Learned estimates of DFT results for real and hypothetical materials (not first-principles results):

ML-DFT-HSE06 run on Ba3Dy4O9 (I41/acd) (remark: 4f levels left out) finished: estimated Eg = 4.86 eV
ML-DFT-r2SCAN run on Ni2MnAl(001) (I4/mmm) finished: surface formation energy = 2.38 J/m2
ML-DFT-r2SCAN run on amorphous Fe69B16Co15 (remark: a learned potential made the glass; the modulus is about 15% above a fully relaxed glass's) finished: Young's modulus = 169 GPa
ML-DFT-r2SCAN run on crystalline Zr3ScC4 deposited on a-HfO2 (remark: a learned potential made the glass) finished: work per unit area to separate the interface without relaxation = 3.59 J/m2